Compound  Symmetry  System  Functional  Remark  Result
junction between In₀.₈₇₅Ga₀.₁₂₅Sb and In₀.₈₇₅Al₀.₀₆₂₅Ga₀.₀₆₂₅Sb, strained to In₀.₈₁₂₅Al₀.₁₈₇₅Sb (001)  -  -  ML-HSE06 + SOC  this method failed a lab check  conduction band offset (In₀.₈₇₅Al₀.₀₆₂₅Ga₀.₀₆₂₅Sb relative to In₀.₈₇₅Ga₀.₁₂₅Sb) 0.09 eV
NbSeS2  P-1  -  ML-HSE06  -  predicted energy band gap 0.70 eV
trigonal In₂La₂PdPt₃  P3m1, trigonal  -  ML-r2SCAN  -  plasma frequency 4.54 eV
amorphous Te₇₁Si₂₀S₉  -  -  ML-r2SCAN+D3  a learned potential made the glass  predicted gap without tail states 1.19 eV
Cr(110) on ZnAl2O4(001) (spinel structure)  -  -  ML-r2SCAN+rVV10 with HSE06 band edges  -  electron injection barrier 2.00 eV
tetragonal CuMgTi₄  P4/mmm, tetragonal  -  ML-r2SCAN  -  electron-phonon resistivity at 300 K 44.3 uOhm cm
monoclinic Ni₅S₇  C2/m, monoclinic  (311̄)-oriented surface  ML-r2SCAN  -  surface energy 0.52 J/m²
InAs0.5P0.5/In0.375Ga0.625As on GaSb(110)  -  -  ML-HSE06 + SOC  this method failed a lab check  valence band offset (InAs₀.₅P₀.₅ relative to In₀.₃₇₅Ga₀.₆₂₅As) -0.30 eV
rhombohedral AlAu₂Cu₆Hf₂Sc  R3̄m, rhombohedral  -  ML-r2SCAN  -  plasma frequency 3.61 eV
monoclinic Fe₂TiV₆  C2/m, monoclinic  -  ML-r2SCAN  -  plasma frequency 3.84 eV
Nb₂Se₉ (001)/calcium orthostannate (010) interface  -  -  ML-r2SCAN+rVV10 with HSE06 band edges  -  valence band offset (Nb₂Se₉ relative to Ca₂SnO₄) 2.06 eV
barium molybdate (101)/GST124 (0001) interface  -  -  ML-r2SCAN+rVV10 with HSE06 band edges  -  valence band offset (BaMoO₄ relative to GeSb₂Te₄) -2.35 eV
monoclinic Al₂CS  Pm, monoclinic  -  ML-r2SCAN  -  optical dielectric constant 5.89
amorphous Ge15In21Se30S34  -  -  ML-r2SCAN+rVV10  a learned potential made the glass  ρ 4.31 g/cm3
cubic NiRhY₂  Fm3̄m, cubic  (110)-oriented surface  ML-r2SCAN  -  ΔE_H* (r2SCAN) -0.88 eV
CaTa2O6  P-31m  N on O's site, in the growth that favours it most  ML-r2SCAN with HSE06 band edges  further charges may be stable  defect formation energy at mid-gap 1.79 eV
monoclinic K₄O₁₆Ta₉  C2/m, monoclinic  (001)-oriented surface  ML-r2SCAN  -  surface energy 0.52 J/m²
fcc palladium  -  Zr at infinite dilution  ML-r2SCAN  -  impurity solution energy relative to its pure element -3.67 eV
monoclinic Cl₄SnSr  C2/m, monoclinic  -  ML-r2SCAN+rVV10  -  predicted energy band gap 3.27 eV
tetragonal HfSb₃  I4/mmm, tetragonal  -  ML-r2SCAN+rVV10  -  predicted energy band gap 0.00 eV
orthorhombic Al₄O₇Sn  Pmn2₁, orthorhombic  -  ML-r2SCAN  -  electronic dielectric permittivity εel (r2SCAN meta-GGA) 3.04
BaCaZnTe3  Cmcm  -  ML-r2SCAN+rVV10  without LO-TO splitting  highest-frequency Γ mode without LO–TO splitting 207 cm⁻¹
tetragonal CdMg₁₄O₁₆Zn  P4/mmm, tetragonal  -  ML-r2SCANh  -  static k value 11.3
rhombohedral As₂CoCuO₈  R3̄, rhombohedral  -  ML-r2SCAN+U  -  effective mass of electrons 5.8 m₀
orthorhombic CdSe₃Zn₂  Cmc2₁, orthorhombic  (100)-oriented surface  ML-r2SCAN+rVV10  -  ionisation energy 6.10 eV
V2C on α-Ga2O3(0001)  -  -  ML-r2SCAN  -  interfacial energy γ -0.69 J/m²
orthorhombic BiCs  P2₁2₁2₁, orthorhombic  (011)-oriented surface  ML-r2SCAN  -  surface energy 0.14 J/m²
triclinic F₈GeZn₂  P1̄, triclinic  -  ML-r2SCAN+U  -  predicted energy band gap 4.77 eV
amorphous Si67Al20La13 oxide  -  -  ML-r2SCAN  a learned potential made the glass  ΔE_form -3.06 eV per atom
B-doped Ti at 500 K  -  -  ML-r2SCAN  -  grain-boundary segregation free energy ΔG_seg -0.42 eV
triclinic Al₂FeHO₅  P1̄, triclinic  -  ML-r2SCAN  without LO-TO splitting  highest-frequency Γ mode without LO–TO splitting 3010 cm⁻¹
orthorhombic Au₃Ba₂Si  Fmmm, orthorhombic  -  ML-r2SCAN+rVV10  -  plasma frequency 2.88 eV